Crystal, Theory, Predicted bandgap of Al₀.₆₈₇₅Ga₀.₃₁₂₅As₀.₅₆₂₅P₀.₄₃₇₅ [eV]
"Al₀.₆₈₇₅Ga₀.₃₁₂₅As₀.₅₆₂₅P₀.₄₃₇₅/MgTe₀.₁₂₅S₀.₈₇₅ heterojunction, coherently strained to (001)-oriented ZnSe", ML-HSE06 + spin-orbit coupling, 1.93